Estimates from a network trained on simulations for real and hypothetical materials:

When O20H44Li2N4 in P-1 is calculated with ML-r2SCAN+rVV10, the shear modulus is 9 GPa.

When AlOF in Cmce is calculated with ML-HSE, the predicted band gap is 6.9 eV.

When the (110) surface of Ga₃W₅ in #65 is calculated with ML-RPBE, the adsorption energy of H by RPBE is -0.5 eV.

We ran ML-r2SCAN+rVV10 on Ca₈H₉FP₆O in #1 and found that its hole mass is 1.4 m_e.

When amorphous Sn83Hf17 oxide is calculated with ML-r2SCAN+rVV10 (remark: a learned potential made the glass), the density is 7.1 g/cm³.

When 51MgO-30TiO₂-19SiO₂ glass (mol%) is calculated with ML-HSE (remark: a learned potential made the glass), the predicted gap with tail states is 4.5 eV.

When Ge₅₅Sb₁₈Se₂₀Te₇ glass is calculated with ML-r2SCAN+rVV10 (remark: a learned potential made the glass), the density is 5.3 g/cm³.

When monolayer MoS2 on NiTe2 is calculated with ML-r2SCAN+rVV10 with HSE06 band edges (remark: this method failed a lab check), the electron barrier is 0.5 eV.

We ran ML-r2SCAN with HSE06 band edges on Ho on Zn's site in Mg3ZnO4 in Cm (in the growth that favours it most) (remark: further charges may be stable) and found that its formation energy with Fermi level in mid gap is 0.2 eV.

When the (001) surface of silicon dioxide in #92 (from the bulk band edges) is calculated with ML-r²SCAN, the ionization potential is 9.9 eV.

We ran ML-r2SCAN+rVV10 with HSE06 band edges on MoSSe monolayer (Se side down) contacted by Au(110) (remark: this method failed a lab check) and found that its electron barrier is 0.7 eV.

We ran ML-r²SCAN on a dilute Ru solute in Mn in Fm-3m and found that its heat of solution from its element is -0.5 eV.